Machine-learning estimates, not calculations

Within ML-HSE06, interstitial H next to interstitial Ni in monoclinic ZrO2 (space group P21/c) is found to have a binding energy (positive if they attract) (H_i(-1) + Ni_i(0) → H_i–Ni_i(-1)) of 0.45 eV.